BaCaVCl3F3 (space group P-31c); ML-r2SCAN+U; electron effective mass m* 0.9 mₑ
amorphous La73Y11Fe10Ta6 oxide; ML-DFT-r2SCAN (remark: a learned potential made the glass); DC dielectric constant 25
TaB₂(101̄1) (P6/mmm) on a Cu₂ZnSnS₄(100) (I4̄) substrate, fit 2; ML-r2SCAN+rVV10 (remark: this method failed a lab check); work of separation W_sep 1.4 J m-2
C10H6N2O4 (space group P-1), F on O's site; ML-r2SCAN+rVV10 with HSE06 band edges (remark: further charges may be stable); (0/-) charge transition level above the VBM 2.5 eV
orthorhombic PAl₂ (space group Imma), (011)-oriented surface; ML-DFT-r2SCAN; surface energy 0.7 J m-2
Mg3H18C12N3O (space group P-1); ML-r2SCAN+rVV10; effective hole mass 7 mₑ
HfRu/Si(110) stack, with B segregated at the interface; ML-DFT-r2SCAN; interface energy per unit area 0.9 J m-2
amorphous SiO₂/HfO₂ interface modified by an oxide layer of 75 at.% Cs and 25 at.% Ce on a cation basis; ML-DFT-r2SCAN (remark: a learned potential made the glass; this method failed a lab check; the HfO2 is largely crystalline); threshold voltage shift -1.64 V
monoclinic C₁₄H₁₂NiN₄O₂ (space group C2/c); ML-r2SCAN+rVV10; predicted electronic band gap 2.2 eV
orthorhombic Cr₂WAlLiO₈ (space group Cmc2₁); ML-DFT-HSE06; predicted electronic band gap 3.6 eV
orthorhombic VCuNaO₄ (space group Pmmn), (010)-oriented surface; ML-DFT-r2SCAN; ionization energy 6.1 eV
tetragonal Al₂MgSc₅ (space group I4/mcm); ML-DFT-r2SCAN; incompressibility 62 GPa
tetragonal ZrMg₅Y₄ (space group P4/mmm); ML-DFT-r2SCAN; formation energy per atom 0.0 eV/atom
BN(110) (F4̄3m) on a BaSnO₃(100) (Pm3̄m) substrate, fit 4; ML-r2SCAN+rVV10 (remark: this method failed a lab check); work of separation W_sep 1.4 J m-2
HgZn2Se3 (space group Cc), Tm on Hg's site; ML-DFT-HSE06 (remark: further charges may be stable; 4f levels left out); (+/0) charge transition level above the VBM 1.4 eV
a-Co-B-Hf-Ni (32 at.% B, 11 at.% Hf and 7 at.% Ni, balance Co); ML-DFT-r2SCAN (remark: a learned potential made the glass); formation energy per atom -0.2 eV/atom
YF₃(010) (Pnma) on a SiO₂(101) (P4₁2₁2) substrate; ML-r2SCAN+rVV10 (remark: this method failed a lab check); work of separation W_sep 1.7 J m-2
monolayer ZrS3 on NbN(100); ML-r2SCAN+rVV10; rigid work of separation 2.6 J m-2
interface of BaSnₓTi₁₋ₓO₃ (x = 0.25) with Ba₀.₅Pb₀.₅Hf₀.₅Ti₀.₅O₃ on SrTiO₃(001); an ML model of a dielectric-dependent hybrid+SOC (remark: this method failed a lab check); valence band discontinuity ΔE_v (positive if higher in the first layer) -0.8 eV
monoclinic CuNa₂SbS₃ (space group P2₁/c); ML-DFT-r2SCAN; effective hole mass 1.9 mₑ
trigonal Cs₂CeP₂O₈ (space group P3̄m1), (0001)-oriented surface; ML-DFT-r2SCAN; ionization energy 5.1 eV
trigonal V₆CN₂ (space group P3̄1m), (0001)-oriented surface; ML-DFT-r2SCAN; work function 4.8 eV
CuAu(101) in contact with LaAlO₃(112̄0); ML-r2SCAN+rVV10 with HSE06 band edges; barrier height Φ_Bn 1.8 eV
tetragonal GaSrC (space group P4/nmm), (111)-oriented surface; ML-DFT-r2SCAN; surface energy 0.5 J m-2
K2SnCl3F (space group Cc); ML-DFT-r2SCAN; formation energy per atom -2.0 eV/atom
orthorhombic YGd₃O₆ (space group Cmc2₁); ML-r2SCAN, quasi-harmonic to first order; r²SCAN orientation-averaged coefficient of linear thermal expansion at room temperature 9 ppm/°C
interface of CdTe with Al₀.₃₁₂₅Ga₀.₆₈₇₅As₀.₈₁₂₅P₀.₁₈₇₅ on CdTe(001); ML-HSE06+SOC (remark: this method failed a lab check); valence band discontinuity ΔE_v (positive if higher in the first layer) -0.5 eV
interface of In₀.₁₈₇₅Al₀.₂₅Ga₀.₅₆₂₅As₀.₃₇₅P₀.₆₂₅ with AlAs₁₋ₓPₓ (x = 0.1875) on GaAs(001); ML-HSE06+SOC (remark: this method failed a lab check); conduction band discontinuity ΔE_c (positive if higher in the second layer) -0.3 eV
CaCdF4 (space group Cmc21); ML-r2SCAN+rVV10; rigidity modulus 22 GPa
amorphous Hf65Si35 oxynitride with 25% N; ML-r2SCAN with HSE06's shift (remark: a learned potential made the glass; this method failed a lab check); predicted Tauc gap 4.2 eV
NaBa3Tb3Si6O20 (space group Ama2); ML-DFT-r2SCAN; effective hole mass 13 mₑ
orthorhombic TlCuSiRuF₁₀ (space group Cmmm); ML-DFT-r2SCAN; electron effective mass m* 18 mₑ